Machine-learning estimates, not calculations

With ML-predicted r2SCAN+rVV10, we obtain for hexagonal Nb5N6(10-12) on top of tetragonal GeO2(101) (remark: this method failed a lab check: work of separation) an interface separation energy of 1.91 J/m^2.

With ML-predicted r2SCAN+rVV10, we obtain for P63/mmc V2GaC(10-10) on Fm-3m PbSe(100) (remark: this method failed a lab check: work of separation) an interface separation energy of 0.84 J/m^2.

Calculations on tetragonal IrO2(110) on top of cubic V(110) with ML-predicted r2SCAN+rVV10 yield an interface separation energy of 5.64 J/m^2.

With ML-predicted r2SCAN+rVV10, we obtain for Pm-3m NbRh3(100) on Fm-3m PtIn2(110) an interface separation energy of 3.18 J/m^2.

With ML-predicted r2SCAN+rVV10, we obtain for orthorhombic SrBi2Ta2O9(110) on top of tetragonal NiF2(110) an interface separation energy of 0.89 J/m^2.

With ML-predicted r2SCAN+rVV10, we obtain for cubic Mg2Si(111) on top of rhombohedral ZnGeO3(0001) an interface separation energy of 1.53 J/m^2.

With ML-predicted r2SCAN+rVV10, we obtain for the Be(0001)/HfSiO4(100) (zircon structure) interface (remark: this method failed a lab check: a work of adhesion's change between two substrates) a work of interfacial separation per unit area of 0.73 J/m^2.

Calculations on Y(0001) on Mo-ended MoB2(0001) (rhombohedral MoB2 structure) with ML-predicted r2SCAN+rVV10 (remark: this method has passed no lab check, and failed one on pairs that react) yield a work of interfacial separation per unit area of 3.25 J/m^2.

Calculations on Pm-3m YPt3(111) on R-3m PtCoO2(0001) with ML-predicted r2SCAN+rVV10 yield an interface separation energy of 5.02 J/m^2.

With ML-predicted r2SCAN+rVV10, we obtain for orthorhombic InBr(010) on top of tetragonal Ca4Bi2O(001) an interface separation energy of 0.63 J/m^2.

Calculations on cubic LaNi2(111) on top of rhombohedral InF3(01-12) with ML-predicted r2SCAN+rVV10 (remark: this method failed a lab check: work of separation) yield an interface separation energy of 2.9 J/m^2.

Calculations on hexagonal GaN(11-20) on top of trigonal CaSb2O6(10-12) with ML-predicted r2SCAN+rVV10 yield an interface separation energy of 1.82 J/m^2.